A fitted model's guesses for possibly hypothetical materials (not calculations):

## (010) O5P3S2Sb6Ta9 surface (space group Cc)
ML-r2SCAN+rVV10 results
work function: 4.56 eV

## Cs2BrCl5 (space group P21/m), (010) surface
ML-r²SCAN results
ionization potential: 6.52 eV